Approximate values from a learned model for materials that may not exist

With ML-DFT (r2SCAN), we obtain for Sr4U2Cu2P2O17 (space group P2_1/c, No. 14) an estimated band gap of 1.40 eV.
Calculations on Ba2ScBiTe4 (space group P2/m, No. 10) with ML-r2SCAN+rVV10 yield an estimated band gap of 0.07 eV.
Calculations on In2GaN3 (space group Cmc21) with ML-r2SCAN+rVV10 yield an estimated band gap of 0.71 eV.
With ML-r2SCAN+rVV10, we obtain for barium perrhenate (space group P-3m1, No. 164) an estimated band gap of 4.57 eV.
With ML-DFT (PBEsol), we obtain for LaNiSi3 (space group I4mm, No. 107) an estimated band gap of 0.00 eV.
Calculations on Y2PdAl6 (space group P-3m1, No. 164) with ML-DFT (r2SCAN) yield an estimated band gap of 0.00 eV.
With ML-DFT (r2SCAN), we obtain for Hf36MoBa18P17 (space group P-3m1, No. 164) an estimated band gap of 0.00 eV.
Calculations on LaHfTaO6 (space group P312, No. 149) with ML-DFT (r2SCAN) yield an estimated band gap of 4.84 eV.
Calculations on CuAu4Zn2Al (space group R-3m, No. 166) with ML-DFT (r2SCAN) yield an estimated band gap of 0.00 eV.
With ML-r2SCAN+U, we obtain for CuMgO2 (space group Pmma, No. 51) an estimated band gap of 1.42 eV.
With ML-r2SCAN+rVV10, we obtain for Ho2Be2GeO7 (space group C2/m, No. 12) (remark: 4f levels left out) an estimated band gap of 5.19 eV.
Calculations on CaPd4As3 (space group P4/mmm, No. 123) with ML-DFT (r2SCAN) yield an estimated band gap of 0.00 eV.
Calculations on Ca5MgSc2GeAu6 (space group Pmm2, No. 25) with ML-DFT (r2SCAN) yield an estimated band gap of 0.00 eV.
Calculations on NaAg2OsCl8 (space group P6mm, No. 183) with ML-r2SCAN+rVV10 yield an estimated band gap of 0.05 eV.
With ML-DFT (PBEsol), we obtain for Ca2Ir2H5 (space group P-3m1, No. 164) an estimated band gap of 0.00 eV.
With ML-DFT (r2SCAN), we obtain for Ti6Rh5Au (space group Immm, No. 71) an estimated band gap of 0.00 eV.